Surrogate-model predictions for real and hypothetical materials (not simulated directly).

Calculations on Zr3C4 in #53 with ML-r2SCAN yield an energy of formation of -0.7 eV/atom.
Calculations on body-centered tetragonal In(101) on a rhombohedral Al2O3(0001) substrate with ML-r²SCAN+rVV10 (remark: this method failed a lab check) yield a work of separation of 0.8 J/m².
With ML-r²SCAN+rVV10 with HSE06 band edges, we obtain for P63/mmc Re(0001) on R-3m RbSmSe2(0001) (remark: this method failed a lab check; 4f levels left out) an electron barrier of 2.5 eV.
With ML-GW (G0W0 from r²SCAN), we obtain for Sr2CaV3O11 in #113 a predicted band gap of 3.0 eV.